Task: estimate the ML-r²SCAN result for Ti<sub>4</sub>Ir<sub>3</sub>Pt<sub>2</sub> (C2/m).
Answer: plasma frequency 3.10 eV

Task: estimate the ML-r²SCAN result for Sc<sub>2</sub>WN<sub>2</sub> (C2/c).
Answer: plasma frequency 2.92 eV